The ML-estimated direct gap associated with Si0.5Ge0.5C is 4.1 eV.